Estimates for ideal, clean interfaces

| Formula | Functional | Remark | Result |
|---|---|---|---|
| Nb$_2$C (011) (Pnma)/NdOCl (001) (P4/nmm) interface | surrogate r2SCAN+rVV10 | this method failed a lab check: work of separation | work of separation per unit area 0.83 J/m² |
| I4/mmm ZrH2(112) on P4/mmm Ca3BN3(110) | surrogate r2SCAN+rVV10 | this method failed a lab check: work of separation | work of separation per unit area 1.49 J/m² |
| ZrRh$_3$ (100) (Pm$\bar{3}$m)/ScS (100) (Fm$\bar{3}$m) interface | surrogate r2SCAN+rVV10 | - | work of separation per unit area 2.83 J/m² |
| Al (100) (Fm$\bar{3}$m)/GaP (100) (F$\bar{4}$3m) interface | surrogate r2SCAN+rVV10 | this method failed a lab check: work of separation | work of separation per unit area 1.54 J/m² |
| KI (110) (Fm$\bar{3}$m)/HfO$_2$ (110) (Pca2$_1$) interface | surrogate r2SCAN+rVV10 | - | work of separation per unit area 0.71 J/m² |
| Cmcm Fe3Al2Si4(010) on P-3m1 TiTe2(0001) | surrogate r2SCAN+rVV10 | - | work of separation per unit area 1.12 J/m² |
| P-3m1 TiSe2(0001) on P-31m SrSb2O6(11-20) | surrogate r2SCAN+rVV10 | this method failed a lab check: work of separation | work of separation per unit area 0.3 J/m² |
| Pd$_2$Si (0001) (P$\bar{6}$2m)/GaN (0001)A (P6$_3$mc) interface | surrogate r2SCAN+rVV10 | this method failed a lab check: work of separation | work of separation per unit area 2.88 J/m² |
| KPrO$_2$ (10$\bar{1}$4) (R$\bar{3}$m)/ZnSiN$_2$ (010) (Pna2$_1$) interface | surrogate r2SCAN+rVV10 | - | work of separation per unit area 1.59 J/m² |
| cubic perovskite-type SrMoO$_3$ (110) covered by Cu (001) | surrogate r2SCAN+rVV10 | this method has passed no lab check, and failed one on pairs that react | interface separation energy 1.46 J/m² |
| ZrIr$_3$ (100) (Pm$\bar{3}$m)/TlI (111) (Cmcm) interface | surrogate r2SCAN+rVV10 | this method failed a lab check: work of separation | work of separation per unit area 1.42 J/m² |
| SrPd$_5$ (10$\bar{1}$0) (P6/mmm)/Ru$_4$Si$_3$ (010) (Pnma) interface | surrogate r2SCAN+rVV10 | - | work of separation per unit area 3.75 J/m² |